Estimates, from a fitted model

For each compound: ML-estimated bandgap [eV]; ML-estimated heat of formation [eV/atom]
Ni0.995In0.005O 3.81 -1.25
SrAg2GeSe4 1.38 -0.77
BaTl4O3 (P4/ncc, #130) 1.86 -1.18
Sr4AlSn2S6F7 2.67 -2.59
K2AgSb(ClBr2)2 2.53 -1.25
Rb2Sr3Sc2Rh6O16 1.75 -2.05
GaN0.76As0.24 (P6_3mc, #186) 1.56 -0.50
CaLa2Te5O14 3.92 -2.04
KHg2BrO5 3.19 -0.59
RbCoW2O8 2.52 -2.08
KV2Br3O13 2.40 -0.86
CsYSe4 1.77 -1.36
LiBiO3 2.45 -1.36
Ba2CrCdO6 1.70 -2.37
CaGa2Te4 1.01 -0.81
As2S3Se3Sn 1.69 -0.24
Zn0.16Co1.84AsClO4 3.39 -1.41
Rh2Sb3F21 2.77 -2.14
CuNi(BaN)4 0.66 -0.61
Sr3Se3BrO8 4.32 -2.08
CsGdAs3.88P0.12O12 4.66 -1.99
AlS0.54Te0.46 2.10 -0.81
LiInBr4O12 4.89 -0.40
Te0.69Se0.31 0.71 -0.03